Values estimated by a neural network for real and hypothetical materials:

rubidium astatide (space group Fm-3m)
functional: ML-r2SCAN+rVV10
effective hole mass for density of states calculations: 4 m₀

MoH8C9Cl2O2 (space group Cmc21)
functional: ML-r2SCAN+rVV10
effective hole mass for density of states calculations: 11 m₀